Values estimated by a neural network for real and hypothetical materials:

We ran ML-r²SCAN+rVV10 on SnLa$_{3}$BaAsSe$_{3}$ in P-4m2, no. 115 and found that its specific heat c$_{v}$ at 298 K is 0.22 J/(g K).